Surrogate-model predictions for possibly hypothetical materials (not calculations):

With ML-DFT (r2SCAN), we obtain for a (0001)-oriented ThRb₂N₂ surface in No. 166 a specific surface energy of 0.08 J/m^2.
Calculations on a (110)-oriented BaLa₂Te₄ surface in No. 122 with ML-r2SCAN+rVV10 yield a specific surface energy of 0.66 J/m^2.
Calculations on the (001) surface of Y4IrZr3 in Pmm2 with ML-DFT (r2SCAN) yield a specific surface energy of 0.96 J/m^2.
Calculations on the (013) surface of Pd13Cu3 in Amm2 with ML-DFT (r2SCAN) yield a specific surface energy of 1.62 J/m^2.
Calculations on a (111̄)-oriented Cd₁₅Mg₁₆AlPTe₃₁ surface in No. 1 with ML-DFT (r2SCAN) yield a specific surface energy of 0.33 J/m^2.
With ML-DFT (r2SCAN), we obtain for the (110) surface of Ag2BaSiS4 in I-42m a specific surface energy of 0.47 J/m^2.
Calculations on a (11̄0)-oriented Mg₈Hg₃ZnSe₁₂ surface in No. 1 with ML-DFT (r2SCAN) yield a specific surface energy of 0.43 J/m^2.
With ML-DFT (r2SCAN), we obtain for the (0001) surface of Rh3MnAl2 in P-3m1 a specific surface energy of 2.40 J/m^2.